Machine-learning estimates for known or invented materials (not calculations).

Task: estimate the ML-r²SCAN+rVV10 result for Sn$_2$CuAg$_3$Sr$_2$S$_8$ in #1.
Answer: E$_{coh}$ 3.9 eV per atom